Values estimated by a neural network for possibly hypothetical materials (not first-principles results):

compound	space group	system	functional	remark	result
ZnCdTe (62.5% Zn)/In0.1875Al0.125Ga0.6875Sb heterostructure on GaSb(110)	-	-	ML-HSE06 with spin–orbit coupling	this method failed a lab check	valence band offset E_v(Zn0.625Cd0.375Te) − E_v(In0.1875Al0.125Ga0.6875Sb) -0.7 eV
Pm-3m Sr3SnO(110) on Cmcm ZrSi2(021)	-	-	ML-r2SCAN+rVV10	this method failed a lab check	separation work 1.2 J m-2
Bi3P4 in bilayer form	-	-	ML-r2SCAN+rVV10	this method failed a lab check	interfacial work of separation 0.37 J m-2
monolayer PdSe2 on ZrSiSe	-	-	ML-r2SCAN+rVV10	-	ideal work of separation (unrelaxed) 0.3 J m-2
cubic ReGe53	F-43m, cubic	-	ML-r2SCAN	-	bulk modulus B_0 70 GPa
cubic VSe	Fm-3m, cubic	neutral vanadium vacancy defect, V-rich conditions	ML-r2SCAN	-	defect formation energy 0.9 eV
Y4Ni2BiGe4	C2/m	-	ML-HSE06	-	estimated VBM–CBM gap 0.0 eV
tetragonal HfO2(001)/perovskite LaRhO3(110)	-	-	ML-r2SCAN+rVV10 with HSE06 band edges	-	valence band offset E_v(HfO2) − E_v(LaRhO3) -2.5 eV
trigonal FeScTeO6	P312, trigonal	-	ML-r2SCAN	-	ε_∞ 4.9
monoclinic CaZnTi2O6	C2/c, monoclinic	neutral O vacancy defect, O-rich conditions	ML-r2SCAN	-	defect formation energy 5.3 eV
crystalline Hf3WC4 on amorphous Al2O3 with 4.5 O/nm² between them	-	-	ML-r2SCAN	a learned potential made the glass; this method failed a lab check	effective metal work function 3.9 eV
Ni(001) on Al2SiO5(101) (andalusite structure)	-	-	ML-r2SCAN+rVV10	this method failed a lab check	ideal work of separation (W_sep) 1.1 J m-2
Mo	Im-3m	dilute Ba solute	ML-r2SCAN	-	solution energy relative to the elemental solute 6.2 eV
trigonal GeO2(10-10)/chalcopyrite CaGeN2(001)	-	-	ML-r2SCAN+rVV10 with HSE06 band edges	-	valence band offset E_v(GeO2) − E_v(CaGeN2) -2.3 eV
tetragonal CaCd3O4	I4/mmm, tetragonal	-	ML-r2SCAN	-	static k value 18
La0.5Bi0.5Al0.5Sc0.5O3/LaAl0.5Sc0.5O3 heterostructure on KSbO3(001)	-	-	an ML model of a dielectric-dependent hybrid with spin–orbit coupling	this method failed a lab check	valence band offset E_v(La0.5Bi0.5Al0.5Sc0.5O3) − E_v(LaAl0.5Sc0.5O3) 0.8 eV